Calculated results with some random noise added

Formula, Symmetry, Case, Theory, Remark, Result
theta-Al2O3, C2/m, F on O's site next to F on O's site, approximate HSE06, -, fixed-charge binding energy for F_O(-1) + F_O(-1) → F_O–F_O(-2) 1.04 eV
diamond cubic Si, Fd-3m, P_Si-V_Si complex, approximate HSE06, -, binding energy with pair and constituents neutral 2.03 eV
C, Fd-3m, complex of substitutional Ge on the C sublattice and interstitial C, approximate HSE06, -, binding energy with the Fermi level at mid-gap 1.05 eV
wurtzite GaN, P63mc, Fe_Ga substitution next to Ge on the Ga site, approximate HSE06, -, "energy lowering upon pairing, Fe_Ga(-1) + Ge_Ga(+1) → Fe_Ga–Ge_Ga(0) 0.83 eV"
ferroelectric orthorhombic HfO2, -, Ta on Hf's site next to interstitial H, approximate HSE06, -, binding energy (positive if they attract) (Ta_Hf(+1) + H_i(-1) → Ta_Hf–H_i(0)) 0.79 eV
ZB GaAs, -, In_Ga-V_Ga complex, approximate HSE06, In_Ga–v_Ga can rearrange into a lower defect; v_Ga can rearrange into a lower defect, binding energy at E_F = the conduction band's bottom -0.21 eV
"Hf0.5Zr0.5O2 in hafnia's polar orthorhombic form, with Hf and Zr in alternate (001) planes", -, Ta substituting for Hf beside La substituting for Hf, approximate HSE06, some electrons of La_Hf–Ta_Hf(-4) may be the host's own; some electrons of Ta_Hf(-3) may be the host's own, binding energy (positive if they attract) (La_Hf(-1) + Ta_Hf(-3) → La_Hf–Ta_Hf(-4)) -0.26 eV
3C-SiC, -, nearest-neighbor pair of substitutional B on the Si sublattice and B replacing a C atom, approximate HSE06, -, neutral-state association energy 1.74 eV
β-Ga2O3, C2/m, one C atom in place of a host O atom with Be on the Ga sublattice as its nearest neighbour, approximate HSE06, Be_Ga–C_O(+5) has rearranged away from the named sites; Be_Ga–C_O(+5) may not be converged, "energy lowering upon pairing, Be_Ga(+1) + C_O(+4) → Be_Ga–C_O(+5) 4.69 eV"
wurtzite ZnO, P63mc, one Li atom in an interstitial position in the first coordination shell of a single N atom replacing O, approximate HSE06, N_O–Li_i(+4) may not be converged; the host may rearrange around N_O(+3), complex binding energy with E_F at the valence band's top -0.88 eV
molybdenite (MoS2), P63/mmc, Se_S-Ti_Mo pair, approximate HSE06, -, "energy lowering upon pairing, Se_S(0) + Ti_Mo(0) → Se_S–Ti_Mo(0) 0.07 eV"
α-quartz SiO2, -, O vacancy directly beside Sn occupying one Si site, approximate HSE06, -, energy released by the reaction Sn_Si(-1) + v_O(0) → Sn_Si–v_O(-1) 2.57 eV